compound & space group & case & theory & remark & ionization potential [eV] \\
\hline
Y$_{3}$B$_{3}$H$_{32}$C$_{22}$O$_{13}$ & C2/m & (11$\bar{2}$) surface plane, from the bulk band edges & ML-HSE & - & 7.01 \\
Sr$_{2}$Cu(VO$_{4}$)$_{2}$ & C2/m & (001) surface plane, from the bulk band edges & ML-HSE & - & 7.13 \\
wurtzite-derived cadmium germanium nitride & - & (110) surface plane, from the bulk band edges & ML-r²SCAN & - & 5.63 \\
KFr2(SO4)2(OH)2 & C2/m & (001) surface, from the bulk band edges & ML-HSE & - & 7.33 \\
GeO$_{2}$N & P2/m & (12$\bar{2}$) surface plane, from the bulk band edges & ML-HSE & - & 8.65 \\
Tl$_{2}$PtF$_{6}$ & Fm$\bar{3}$m & (110) surface plane, from the bulk band edges & ML-HSE & - & 8.49 \\
Cs$_{2}$ZrTi$_{3}$Se$_{3}$O$_{6}$ & P2/c & (001) surface plane, from the bulk band edges & ML-HSE & - & 3.83 \\
Ni$_{16}$Sn$_{15}$MoO$_{48}$ & P1 & (100) surface plane, from the bulk band edges & ML-r²SCAN+U & - & 5.74 \\
Ca$_{2}$Si$_{3}$O$_{8}$ & C2/m & (10$\bar{1}$) surface plane, from the bulk band edges & ML-HSE & - & 7.53 \\
KNaNdNbO$_{5}$ & P4/nmm & (101) surface plane, from the bulk band edges & ML-HSE & 4f levels left out & 5.12 \\
As2MgNiO6 & P21/c & (111) surface, from the bulk band edges & ML-r²SCAN+U & - & 7.24 \\
beryllium silicon nitride (BeSiN$_{2}$) & P2$_{1}$2$_{1}$2$_{1}$ & (001) surface plane, from the bulk band edges & ML-r²SCAN & - & 7.34 \\